Compound & Symmetry & Method & Result \\
\hline
Ni2Be11 & I-43m & ML-DFT-r2SCAN & plasma frequency 3.56 eV \\
orthorhombic Fe5YP2 & Immm, #71 & ML-DFT-r2SCAN & plasma frequency 2.81 eV \\
orthorhombic Ga2Cu2PtLa & Cmmm, #65 & ML-DFT-r2SCAN & plasma frequency 5.13 eV \\
tetragonal Bi3FeZr5 & P4/mbm, #127 & ML-DFT-r2SCAN & plasma frequency 2.20 eV \\
orthorhombic Ag15In2Zn3Ba3 & Fmm2, #42 & ML-DFT-r2SCAN & plasma frequency 3.86 eV \\
rhombohedral Ga5Fe6W & R-3, #148 & ML-DFT-r2SCAN & plasma frequency 2.16 eV \\
tetragonal Ba4Ca2GeAs3 & P-4m2, #115 & ML-DFT-r2SCAN & plasma frequency 1.63 eV \\
monoclinic Y6CBi5 & C2/m, #12 & ML-r2SCAN+rVV10 & plasma frequency 2.38 eV \\
hexagonal Al9Co2Eu & P6/mmm, #191 & ML-DFT-r2SCAN & plasma frequency 2.87 eV \\
Zr2Ga6Sn3RhAu16 & R-3m & ML-DFT-r2SCAN & plasma frequency 4.04 eV \\
hexagonal IrV2TiC2 & P6_3/mmc, #194 & ML-DFT-r2SCAN & plasma energy in r2SCAN 3.82 eV \\
Hf3Al3Si3Ni2 & P4/nmm & ML-DFT-r2SCAN & plasma frequency 3.16 eV \\
orthorhombic Zn4Si2Ru5Pt5 & Pbam, #55 & ML-DFT-r2SCAN & plasma frequency 3.53 eV \\
ScCu2P2 & P-3m1 & ML-DFT-r2SCAN & plasma frequency 4.61 eV \\
hexagonal RuAuO3 & P6_3/mmc, #194 & ML-DFT-r2SCAN & plasma frequency 2.13 eV \\
monoclinic RhBa3Se5 & C2/m, #12 & ML-DFT-r2SCAN & plasma frequency 1.42 eV \\
monoclinic RhIr3Fe9Ga6Na2 & C2/m, #12 & ML-DFT-r2SCAN & plasma frequency 3.06 eV \\
monoclinic Al3Zn2Ba4 & C2/m, #12 & ML-DFT-r2SCAN & plasma frequency 2.35 eV \\
orthorhombic Zn3NiCa4 & Pmm2, #25 & ML-DFT-r2SCAN & plasma frequency 4.09 eV \\
orthorhombic V4Ti6As & Cmcm, #63 & ML-DFT-r2SCAN & plasma frequency 1.84 eV \\
Y2Pd4RhGe3 & P-4m2 & ML-DFT-r2SCAN & plasma frequency 3.82 eV \\
tetragonal Al2Pd3 & I4/mmm, #139 & ML-DFT-r2SCAN & plasma frequency 7.17 eV \\
triclinic Sn2Cu5La4Se10S2 & P-1, #2 & ML-DFT-r2SCAN & plasma frequency 1.36 eV \\
tetragonal Al8Ni4Sr & I4/mmm, #139 & ML-DFT-r2SCAN & plasma frequency 4.07 eV \\